Estimated by a model fitted to DFT

orthorhombic Ru5Si3(010)/cubic ZrN(100) by surrogate r2SCAN+rVV10 → W_sep 2.94 J m-2
Ca(001) on a Li2SiO3(100) (lithium metasilicate type) substrate by surrogate r2SCAN+rVV10 (remark: this method failed a lab check: a work of adhesion's change between two substrates) → W_sep 0.56 J m-2
B2 HoHg(100)/polar orthorhombic ZrO2(100) by surrogate r2SCAN+rVV10 (remark: this method failed a lab check: work of separation) → W_sep 2.87 J m-2
Ir(001) on a SiO2(111) (α-cristobalite structure) substrate by surrogate r2SCAN+rVV10 (remark: this method failed a lab check: a work of adhesion's change between two substrates) → W_sep 1.04 J m-2